Machine-learning estimates, not calculations

surrogate r2SCAN+rVV10 run on Al(001)–ZrO2(110) (polar orthorhombic hafnia structure) interface (remark: this method failed a lab check: a work of adhesion's change between two substrates) finished: work of separation = 1.55 J m-2
surrogate r2SCAN+rVV10 run on YNi2(111) [Fd-3m] on a BaMg2As2(0001) [P-3m1] substrate (remark: this method failed a lab check: work of separation) finished: work of separation = 2.14 J m-2
surrogate r2SCAN+rVV10 run on Immm V3B4(001) on Fm-3m Co2MnAl(100) finished: work of separation = 5.2 J m-2
surrogate r2SCAN+rVV10 run on BaHfN2(001) [P4/nmm] on a MgSiAs2(101) [I-42d] substrate finished: work of separation = 1.17 J m-2